Please note that all values here are machine-learned estimates of the indicated method's results, not actual calculations or measurements. Some random noise has been added.

The ML-predicted DFT-r2SCAN functional places the segregation energy (energy change on moving the dopant from inside the semiconductor to its most stable interface site) for one Sc atom in an interstitial position at an interface site in the Mo/SiGe(001) stack (remark: an idealized interface) at -2.72 eV.
ML-predicted DFT-r2SCAN predicts the best-site segregation energy (interface minus semiconductor interior) for the ZrGe2/SiGe(001) interface with interstitial vanadium (remark: an idealized interface) to be about -2.80 eV.
For the Ta interstitial at the interface of SiGe(110) with an overlayer of Hf5Si3 (remark: an idealized interface), the segregation energy (energy change on moving the dopant from inside the semiconductor to its most stable interface site) expected from ML-predicted DFT-r2SCAN is about -1.45 eV.
Here the segregation energy per atom (most stable interface position minus a position inside the semiconductor) for Al at a site normally held by Si at the interface that Si(110) forms with ZrGa (remark: an idealized interface) is given by ML-predicted DFT-r2SCAN as -1.5 eV.
Next is Mg on a host lattice site at the ZrSi2/Si(110) interface (remark: an idealized interface), where ML-predicted DFT-r2SCAN puts the segregation energy per atom (most stable interface position minus a position inside the semiconductor) at about -3.1 eV.
The value we adopt for the ML-predicted DFT-r2SCAN bulk-to-interface transfer energy (dopant energy at the best interface site minus that in the semiconductor) of a single Al atom replacing Si at the YB12/Si(110) interface (remark: an idealized interface) is 0.1 eV.
In the ML-predicted DFT-r2SCAN description of NiGa on SiGe(001) with one Pd atom in an interstitial position at the interface (remark: an idealized interface), the segregation energy (final minus initial energy as the dopant leaves the semiconductor interior for the best interface site) is about -1.0 eV.
For S occupying one Ge site at the buried interface of Na-covered Ge(111) (remark: an idealized interface), we find the ML-predicted DFT-r2SCAN dopant segregation energy (best interface site relative to the semiconductor interior, negative if the interface is preferred) to be -3.5 eV.
Going by ML-predicted DFT-r2SCAN, the interface segregation energy for the Sb-on-Si substitution at the interface between Li and SiGe(001) (remark: an idealized interface) should be about -0.7 eV.
We report the ML-predicted DFT-r2SCAN best-site segregation energy for one Zr atom in an interstitial position at an interface site in the Ni3Ge (Cu3Au type)/Si(001) stack (remark: an idealized interface) as -3.0 eV.
This section concerns a single Sn atom replacing Si at the interface of SiGe(001) with an overlayer of ScSi (CrB type) (remark: an idealized interface), whose segregation energy (energy change on moving the dopant from inside the semiconductor to its most stable interface site) in ML-predicted DFT-r2SCAN is -0.4 eV.
In ML-predicted DFT-r2SCAN, the interface segregation energy (lowest-energy interface site minus semiconductor bulk site) associated with the Ni interstitial sitting between the V3Si (A15) film and the Si(110) surface (remark: an idealized interface) is -1.82 eV.
For reference, the ML-predicted DFT-r2SCAN segregation energy (minimum dopant energy over interface sites minus its energy within the semiconductor) for a single Ni interstitial at the buried interface of a-SiO1.22N0.52-covered Si(001) (remark: an idealized interface; a learned potential made the glass) is -0.5 eV.
For As substituting for Si at the interface of Si(001) with an overlayer of Zn (remark: an idealized interface), the segregation energy per atom (most stable interface position minus a position inside the semiconductor) at the ML-predicted DFT-r2SCAN level of theory is -1.1 eV.
